Neural-network predictions for materials that may not exist (not simulated directly)

- BaCdSr$_{30}$O$_{32}$ in No. 123, neutral barium vacancy, Ba-rich chemical potentials: ML-DFT-r2SCAN E$_{f}$ 7.4 eV
- SnMnBa$_{2}$O$_{6}$ in No. 225, neutral tin vacancy, Sn-rich chemical potentials: ML-r2SCAN+U E$_{f}$ 9.4 eV
- Hf$_{3}$NiS$_{6}$ in No. 163, neutral hafnium vacancy, Hf-rich chemical potentials: ML-DFT-r2SCAN E$_{f}$ 4.7 eV
- TaCu$_{2}$RbSe$_{4}$ in No. 40, neutral selenium vacancy, Se-rich chemical potentials: ML-r2SCAN+rVV10 E$_{f}$ 3.5 eV
- ordered HfGe$_{0.25}$Si$_{0.75}$ in No. 11, neutral silicon vacancy, Si-rich chemical potentials: ML-DFT-r2SCAN E$_{f}$ 2.6 eV
- MgAgSb in I-4c2, neutral Mg vacancy, Mg-rich: ML-DFT-r2SCAN E$_{f}$ 0.8 eV
- Zr$_{2}$PbO$_{6}$ in No. 12, neutral oxygen vacancy, O-rich chemical potentials: ML-r2SCAN+U E$_{f}$ 1.7 eV
- Nb$_{5}$Y$_{4}$O$_{15}$ in No. 12, neutral oxygen vacancy, O-rich chemical potentials: ML-DFT-r2SCAN E$_{f}$ 5.8 eV
- La$_{3}$N$_{4}$H$_{3}$ in No. 10, neutral nitrogen vacancy, N-rich chemical potentials: ML-DFT-r2SCAN E$_{f}$ 0.9 eV
- ZrHf$_{3}$Ba$_{4}$O$_{12}$ in No. 2, neutral barium vacancy, Ba-rich chemical potentials: ML-DFT-r2SCAN E$_{f}$ 9.4 eV
- NiAlBO4 in Pnma, neutral O vacancy, O-rich: ML-r2SCAN+U E$_{f}$ 6.6 eV
- magnesium sulfite in No. 62, neutral oxygen vacancy, O-rich chemical potentials: ML-DFT-r2SCAN E$_{f}$ 4.0 eV
- Lu6RhO12 in R-3, neutral O vacancy, O-rich: ML-DFT-r2SCAN E$_{f}$ 1.5 eV
- RhB$_{6}$N$_{6}$ in No. 2, neutral nitrogen vacancy, N-rich chemical potentials: ML-DFT-r2SCAN E$_{f}$ 5.7 eV
- phase II cesium nitrate, neutral oxygen vacancy, O-rich chemical potentials: ML-r2SCAN+rVV10 E$_{f}$ 1.3 eV
- MoCo$_{2}$Ge in No. 225, neutral cobalt vacancy, Co-rich chemical potentials: ML-DFT-r2SCAN E$_{f}$ 0.2 eV